Surrogate-model predictions

1. rhombohedral LaAlO3 (space group R-3c), Ti on La's site next to Zn on La's site: surrogate DFT-HSE06 (remark: shallow levels aren't counted) E_c − ε(+/0) 4.83 eV
2. zincblende ZnS, pair made of Ag replacing Zn and a Li interstitial: estimated DFT-HSE06 (remark: shallow levels aren't counted) E_c − ε(+/0) 3.22 eV